README: all listed values are machine-learned estimates of what the stated method would give and should not be cited as calculations or measurements. Some random noise has been added.

As for the first-neighbour pair formed by one chlorine atom adsorbed on the sheet and a vacancy on the W sublattice in tungsten disulfide monolayer, the pairing energy (isolated neutral defects minus neutral pair, positive if bound) with ML-predicted HSE comes out at about -0.2 eV.
The separation energy per unit area (after relaxation, impurity kept on the side that minimizes the energy) obtained with ML-predicted r²SCAN for the tungsten(110)/α-cristobalite-type silica(111) junction incorporating 4.8 atoms/nm² of hydrogen (remark: not checked against measurements) is about 0.6 J m⁻².
For the complex binding energy (neutral defects, positive means attraction) of oxygen-site bismuth neighboring a chromium interstitial defect in bromellite (BeO), ML-predicted HSE yields about 4.7 eV.
With ML-predicted r²SCAN, the film-substrate work of separation (including relaxation, with the impurity remaining on the surface where it is more stable) for the palladium(111)/tetragonal zirconia-type hafnium oxide (101) interface after the addition of 2.2 boron atoms per square nanometre (remark: not checked against measurements) is 1.3 J m⁻².
We report the ML-predicted r²SCAN interface segregation energy for the Nb_i defect at the lanthanum monogermanide (relaxed from COD 7222537)/silicon(110) interface (remark: an idealized interface) as about -2.65 eV.
Note that the ML-predicted r²SCAN+rVV10 relaxed work of separation (impurity left on the energetically preferred surface) for the platinum(001)-on-PtCoO2(01-12) interface carrying 1.2e15 atoms/cm² of oxygen (remark: this method has passed no lab check, and failed one on pairs that react) is 2.2 J m⁻².
Turning to Sr on Si's site next to interstitial Hf in zinc-blende SiGe (F-43m, an ordered alloy), the ML-predicted HSE binding energy (> 0 is attractive) for neutral defects amounts to about 2.6 eV.
The ML-predicted HSE result for the binding energy (positive if they attract) (between neutral defects) of a Sb-for-O substitution paired with a Mo-for-Cu substitution in Cu$_{2}$O (Pn-3m, no. 224) is about 1.88 eV.
The short answer is that the ML-predicted HSE pair binding energy (positive means attraction) for neutral pair from neutral constituents for the complex formed by Br on the N site and Zn on the Si site in beta-silicon nitride is 7.1 eV.
